A machine-learned model estimated all of the following values to approximate the stated functional; they are not calculations or measurements. Some random noise has been added.

Within the ML-predicted HSE06 approximation, the binding energy (drop in energy from two distant neutral defects to one neutral pair) for La at a site normally held by Zn with interstitial Zr as its nearest neighbour in ZnSe takes the value about 0.6 eV.
Using ML-predicted HSE06, we find that the neutral binding energy (referenced to the two isolated neutral defects, positive if pairing is favoured) for the nearest-neighbour configuration of the Cr_i defect and the Mn interstitial in SiC (P63mc) is about 1.86 eV.
Our ML-predicted HSE06 estimate of the pair binding energy (neutral charge states, negative if unbound) for the Pt interstitial immediately neighbouring a single W atom replacing Zn in ZnTe is 1.43 eV.
The predicted binding energy for Se occupying one O site immediately neighbouring an empty O lattice site in Al2O3 (C2/m) (remark: all defects neutral), using ML-predicted HSE06, is 0.2 eV.
Going by ML-predicted HSE06, the pairwise binding energy for Au on the In sublattice with substitutional F on the O site as its nearest neighbour in In2O3 (Ia-3) (remark: all defects neutral) should be 1.9 eV.
The ML-predicted HSE06 value of the neutral binding energy (referenced to the two isolated neutral defects, positive if pairing is favoured) for the nearest-neighbour pair of interstitial Ta and Co at a site normally held by Sn in rutile SnO2 is 4.8 eV.
The table lists the ML-predicted HSE06 pair binding strength (energy by which the neutral pair lies below its separate neutral constituents) for the 1NN complex of Ag substituting for Zn with substitutional Te on the S site in ZnS as 0.8 eV.
For F substituting for S immediately neighbouring the Cl_S substitutional defect in monolayer WS2, the pair stabilization energy (energy saved by combining two neutral defects into a neutral complex) at the ML-predicted HSE06 level of theory is about 1.28 eV.
According to ML-predicted HSE06, the pairwise binding energy for the 1NN complex of substitutional Hf on the Si site with Fe substituting for Zr in ZrSiO4 (remark: all defects neutral) equals 0.6 eV.
The table lists the ML-predicted HSE06 binding energy (separated minus paired, all defects neutral) for the first-neighbour pair formed by one Pd atom in an interstitial position and Mo at an interstitial site in Sc2O3 (Ia-3) as 1.6 eV.
The ML-predicted HSE06 prediction for the defect-pair binding energy of Pd at a site normally held by Zr directly beside a single B interstitial in HfZrO4 (Pc) (remark: all defects neutral) is 6.52 eV.
Note on hafnon, HfSiO4 with Cu on the Hf sublattice sitting right next to substitutional P on the O site: binding energy (drop in energy from two distant neutral defects to one neutral pair) with ML-predicted HSE06 is 5.1 eV.
When one Zr atom in an interstitial position directly beside Na at an interstitial site in bixbyite Y2O3 is treated with ML-predicted HSE06, the pair binding energy (neutral charge states, negative if unbound) is 0.28 eV.
For the Cl_i defect directly beside the Na interstitial in zinc-blende GaP (remark: all defects neutral), ML-predicted HSE06 gives the defect-pair binding energy as 1.4 eV.
